# Properties predicted by machine learning for real and hypothetical materials (not calculations)

Task: estimate the ML-r2SCAN+rVV10 result for a bilayer of HfTeS₄ (remark: this method failed a lab check).
Answer: separation energy per unit area 0.256 J m-2

Task: estimate the ML-r2SCAN+rVV10 result for a bilayer of Al₂Ge₄O₁₁ (remark: this method failed a lab check).
Answer: separation energy per unit area 0.335 J m-2

Q: What does ML-r2SCAN+rVV10 give for bilayer LiSbO2 (remark: this method failed a lab check)?
A: The separation energy per unit area is 0.275 J m-2.

Q: What does ML-r2SCAN+rVV10 give for bilayer TlSe (remark: this method failed a lab check)?
A: The separation energy per unit area is 0.350 J m-2.

Q: What does ML-r2SCAN+rVV10 give for bilayer TiVTe4 (remark: this method failed a lab check)?
A: The separation energy per unit area is 0.362 J m-2.

Q: What does ML-r2SCAN+rVV10 give for a bilayer of SnSe (remark: this method failed a lab check)?
A: The separation energy per unit area is 0.494 J m-2.

Task: estimate the ML-r2SCAN+rVV10 result for a bilayer of MnCl₂ (remark: this method failed a lab check).
Answer: separation energy per unit area 0.188 J m-2

Task: estimate the ML-r2SCAN+rVV10 result for a bilayer of BiBr₃ (remark: this method failed a lab check).
Answer: separation energy per unit area 0.179 J m-2

Task: estimate the ML-r2SCAN+rVV10 result for a bilayer of YCl₃ (remark: this method failed a lab check).
Answer: separation energy per unit area 0.149 J m-2

Q: What does ML-r2SCAN+rVV10 give for bilayer TaFeSe3 (remark: this method failed a lab check)?
A: The separation energy per unit area is 0.314 J m-2.

Task: estimate the ML-r2SCAN+rVV10 result for a bilayer of TlGeTe₃ (remark: this method failed a lab check).
Answer: separation energy per unit area 0.318 J m-2

Task: estimate the ML-r2SCAN+rVV10 result for a bilayer of HfSe₃ (remark: this method failed a lab check).
Answer: separation energy per unit area 0.339 J m-2